Surrogate-model predictions

cubic MgPd (111) deposited on hexagonal WSe₂ (0001) by estimated r2SCAN+rVV10 (remark: this method failed a lab check: work of separation) → work of separation per unit area 0.88 J/m²